Surrogate-model predictions

{"formula": "monoclinic HfO2", "case": "I_O–Si_Hf pair", "xc": "ML-HSE06", "binding energy (positive if they attract) (between neutral defects) [eV]": 2.34}